Estimated by a model fitted to DFT

crystal  symmetry  system  method  remark  result
diamond-cubic C  -  diffusion of the Y_C-Vac_C complex, neutral  ML-predicted r2SCAN meta-GGA  -  migration barrier 9.69 eV
HfO2  Pca2_1, No. 29  nearest-neighbor Be_i–Ni_i pair  estimated HSE06 hybrid DFT  -  pair binding energy (Fermi energy at mid-gap, isolated defects minus complex) 0.07 eV
zincblende CdTe  -  interstitial carbon (C_i) diffusion, -2 charge state  surrogate r2SCAN meta-GGA  -  migration barrier 0.89 eV
4H-SiC  -  nearest-neighbor N_C–Re_C pair  ML-estimated HSE06 hybrid DFT  shallow levels aren't counted  ε(+2/+1) − E_v 2.04 eV
zincblende BN  -  diffusion of the Ge_B-Vac_B complex, -2 charge state  ML-estimated r2SCAN meta-GGA  -  migration barrier 3.72 eV
beta-Ga2O3  -  nearest-neighbor Ag_Ga–Cu_Ga pair  ML-HSE06 hybrid DFT  -  pair binding energy ((Ag_Ga-Cu_Ga)′ from Ag_Ga′ + Cu_Ga×, isolated defects minus complex) 0.57 eV
theta-Al2O3  -  nearest-neighbor Te_O–C_i pair  surrogate HSE06 hybrid DFT  -  pair binding energy ((Te_O-C_i)′′ from Te_O× + C_i′′, isolated defects minus complex) 0.75 eV
cubic Y2O3  -  nearest-neighbor Ca_Y–Zn_Y pair  ML-predicted HSE06 hybrid DFT  -  pair binding energy (neutral pair from neutral constituents, isolated defects minus complex) 0.96 eV
diamond cubic Si  -  nearest-neighbor Cl_Si–In_Si pair  estimated HSE06 hybrid DFT  -  pair binding energy ((Cl_Si-In_Si)•• from Cl_Si••• + In_Si′, isolated defects minus complex) 2.22 eV
wurtzite ZnO  P6_3mc, No. 186  nearest-neighbor In_Zn–P_Zn pair  ML-predicted HSE06 hybrid DFT  shallow levels aren't counted  ε(+4/+2) − E_v 1.27 eV
bixbyite In2O3  -  interstitial tellurium (Te_i) diffusion, +4 charge state  ML-estimated r2SCAN meta-GGA  -  migration barrier 1.67 eV
β-Si3N4  P63/m  Ag on Si's site next to interstitial O  ML-estimated HSE06 hybrid DFT  -  pair binding energy ((Ag_Si-O_i)′ from Ag_Si′ + O_i×, isolated defects minus complex) 1 eV
2H-MoS2  P63/mmc  Al on Mo's site next to interstitial Li  ML-predicted HSE06 hybrid DFT  shallow levels aren't counted  ε(0/-1) − E_v 0.13 eV
fcc Ir  -  diffusion of the O_Ir-Vac_Ir complex  ML-estimated r2SCAN meta-GGA  -  migration barrier 1.7 eV
monoclinic ZrO2  -  nearest-neighbor Al_Zr–Ta_Zr pair  surrogate HSE06 hybrid DFT  -  pair binding energy (Fermi level at the host's own trapped hole's level, isolated defects minus complex) 0 eV
wurtzite AlN  -  nearest-neighbor Ti_Al–O_i pair  surrogate HSE06 hybrid DFT  -  pair binding energy ((Ti_Al-O_i)′′ from Ti_Al× + O_i′′, isolated defects minus complex) 0.77 eV